Neural-network predictions for materials that may not exist:

body-centered tetragonal In(110)/tetragonal RuIn3(001) Schottky contact by ML-r²SCAN+rVV10 with HSE06 band edges (remark: this method failed a lab check) => ΦBn 0.24 eV
cubic HfC(100)/orthorhombic Ag3PS4(010) Schottky contact by ML-r²SCAN+rVV10 with HSE06 band edges (remark: this method failed a lab check) => ΦBn 1.27 eV
MAX-phase Ti2AlN(0001)/trigonal TiS2(0001) Schottky contact by ML-r²SCAN+rVV10 with HSE06 band edges (remark: this method failed a lab check) => ΦBn 0.18 eV
P63/mmc Ti(0001) on I41/amd ThCl4(001) by ML-r²SCAN+rVV10 with HSE06 band edges (remark: this method failed a lab check) => ΦBn 0.63 eV